Machine-learning estimates for materials that may not exist:

[ML-DFT-r2SCAN] BaSr2BiI2Br (space group P4/mmm): predicted band gap = 1.1 eV